Neural-network predictions for materials that may not exist (not calculations)

Calculations on the magnesium selenide/Zn0.25Mg0.75Se interface grown on InP(001) with ML-HSE06 + spin-orbit coupling (remark: this method failed a lab check) yield a conduction band offset of the second layer with respect to the first layer of -0.18 eV.